Estimated by a model fitted to DFT

formula & space group & system & theory & result \\
\hline
diamond cubic Si & Fd-3m & Fe at an interstitial site as a nearest neighbour of substitutional Br on the Si site & surrogate HSE06 & pair binding energy for a Fermi level at mid-gap 0.54 eV \\
beta-Ga2O3 & - & complex of niobium in place of one gallium atom and rhenium on the gallium site & estimated HSE06 & binding energy (positive if they attract) (Nb_Ga(+2) + Re_Ga(+3) → Nb_Ga–Re_Ga(+5)) -1.85 eV \\
monoclinic HfO2 & P21/c & interstitial Cr beside Cu at a Hf site & ML-HSE06 & binding energy when E_F lies at the conduction band's bottom 0.14 eV \\
wurtzite GaN & - & first-neighbour pair formed by the S_N substitutional defect and the Na interstitial & surrogate HSE06 & binding energy (positive if they attract) (S_N(+1) + Na_i(+1) → S_N–Na_i(+2)) -0.42 eV \\
baddeleyite (ZrO2) & - & nearest-neighbor pair of interstitial F and Te substituting for O & ML-estimated HSE06 & energy gain upon Te_O(+2) + F_i(-1) → Te_O–F_i(+1) 1.8 eV \\
zinc-blende ZnSe & - & Ti at a site normally held by Zn and Li occupying one Zn site on neighbouring sites & ML-HSE06 & neutral complex dissociation energy 2.03 eV \\
wurtzite AlN & - & calcium replacing an aluminum atom paired with iron at an aluminum site & ML-predicted HSE06 & binding energy (Fermi level at the valence band's top) 0.03 eV \\
corundum (Al2O3) & - & Mn substituting for Al paired with an extra, interstitial C atom & ML-estimated HSE06 & binding energy of the pair in charge state +5 -1.36 eV \\